Estimates for ideal, clean interfaces

crystal; method; remark; work of separation W_sep [J m⁻²]
Li(110) on HfSi(210) (FeB structure); ML-predicted r2SCAN+rVV10; this method has passed no lab check, and failed one on pairs that react; 1.76
cubic TaIr3(100) grown on monoclinic Nb6C5(021); ML-predicted r2SCAN+rVV10; -; 4.01
cubic HfN(100) grown on cubic HoTl(110); ML-predicted r2SCAN+rVV10; -; 2
orthorhombic FeAl3Si2(100) grown on orthorhombic InS(010); ML-predicted r2SCAN+rVV10; this method failed a lab check: work of separation; 1.3
Fm-3m NdTe(100) on R-3c NdAlO3(10-14); ML-predicted r2SCAN+rVV10; this method failed a lab check: work of separation; 1.08
tetragonal FePt(100) grown on rhombohedral NiS(11-20); ML-predicted r2SCAN+rVV10; -; 2.78
Pm-3m ScPd3(110) on P63/mmc PtSn(10-11); ML-predicted r2SCAN+rVV10; -; 3.14
Fm-3m Li2O(111) on R-3 ScCl3(0001); ML-predicted r2SCAN+rVV10; -; 0.26
CrSi2-type NbGe2(10-10) grown on orthorhombic Nb3B4(101); ML-predicted r2SCAN+rVV10; -; 3.88
tetragonal TiAl(101) grown on orthorhombic NiSi(001); ML-predicted r2SCAN+rVV10; -; 3.51
Pm-3m FeRh(110) on F-43m InP(100); ML-predicted r2SCAN+rVV10; this method failed a lab check: work of separation; 2.56
Pnma Nb2C(201) on P6/mmm MgB2(10-11); ML-predicted r2SCAN+rVV10; -; 3.41
hexagonal close-packed Os(0001) grown on Fe2P-type Pd2Si(11-21); ML-predicted r2SCAN+rVV10; -; 4.43
orthorhombic Ag3Sn(100) grown on rhombohedral NdAlO3(0001); ML-predicted r2SCAN+rVV10; this method failed a lab check: work of separation; 0.64
Ca(001)/Si2N2O(010); ML-predicted r2SCAN+rVV10; this method failed its lab check; 2.39
rhombohedral Ni3C(10-14) grown on orthorhombic Nb5B6(010); ML-predicted r2SCAN+rVV10; -; 5.05